Machine-learning estimates for known or invented materials (not first-principles results)

ML-r²SCAN, from the Fermi surface gives Ba$_{2}$Sr$_{6}$Ir (space group Fm$\bar{3}$m) a mean plasma frequency of 2.15 eV. ML-r²SCAN gives Cu$_{3}$P (cuprous phosphide) (space group I$\bar{4}$2m) a free-carrier plasma frequency of 2.08 eV. ML-r²SCAN predicts that La$_{2}$ScSi$_{2}$ (space group Immm) has a free-carrier plasma frequency of 2.24 eV. ML-r²SCAN predicts that CaY$_{3}$Mg$_{6}$Ta$_{2}$Fe$_{4}$ (space group R32) has a free-carrier plasma frequency of 2.13 eV.